Machine-learning estimates, not calculations

ML-predicted HSE06 predicts that P on B's site next to P on N's site in h-BN [P63/mmc] (remark: shallow levels aren't counted) has an ε(+2/0) − Ev of 2.6 eV.

estimated HSE06 predicts that the (Sc_Zr + v_Zr) complex in monoclinic ZrO2 (remark: shallow levels aren't counted) has an ε(-3/-5) − Ev of 2.26 eV.